Approximate values: calculated results with some random noise added.

The entry for InAs on (001) GaSb with Se substitution for Sb at the interface (2D concentration of 1.33×10¹⁴ atoms per cm²) records the approximate r2SCAN energy relative to the main interface site (in place of Sb, in the interior of GaSb) as about 0.25 eV.
For crystalline Mo3HfN4 on an amorphous ZrO2 substrate (remark: a learned potential made the glass), the unrelaxed work of separation at the approximate r2SCAN level of theory is about 2.24 J/m².
The approximate HSE06 data give the migration barrier (along [0 0 1]) for Cr migration by the interstitial mechanism in Si2N2O (Cmc21, orthorhombic, charge +2, unpaired electrons: 4) as 0.36 eV.
In the approximate HSE06 description of the Al(Mg)-H(i) associate in MgO, the binding energy (positive if they attract) (between neutral defects) is 2.3 eV.
Note that the approximate r2SCAN+rVV10 with HSE06 band edges hole barrier for a tetragonal WSi2(101) contact on tetragonal YPO4(100) (remark: this method failed a lab check: a barrier's change between two metals on one substrate) is about 5.07 eV.
Q: What is the approximate HSE06 binding energy (positive if they attract) (between neutral defects) for the F(O)-Nb(Ti) associate in rutile TiO2 (P4_2/mnm) (remark: sensitive to the host's soft mode)? A: -0.06 eV.
With exchange and correlation described by approximate r2SCAN, the migration barrier (within the (0 0 1) plane) for interstitial bromine (Br(i)) diffusion in 4H-SiC (charge state -1) is 0.63 eV.
At the approximate HSE06 level, the metastable transition level below conduction band (0/-1) for Ti on Ga's site next to interstitial O in beta-Ga2O3 (C2/m) is 2.0 eV.
The partition energy (inside In0.5Al0.5As less inside InP) for interfacial C occupying As or P lattice sites in the In0.5Al0.5As/InP(001) heterostructure (2D concentration of 1.43×10¹⁴ atoms per cm²), according to approximate r2SCAN, is -0.55 eV.
The approximate HSE06 functional places the partition energy (inside Si0.75Ge0.25 less inside Si) for Pb incorporated on Ge or Si sites at the boundary between the Si0.75Ge0.25 layer and the underlying Si(001) (2D concentration of 1.69×10¹⁴ atoms per cm²) (remark: the alloy is an ordered stand-in) at -0.03 eV.
